compound  symmetry  system  method  ionization energy [eV]
gamma-AlO2H  Cmc2_1  (010)-oriented surface  ML-r2SCAN+rVV10  5.70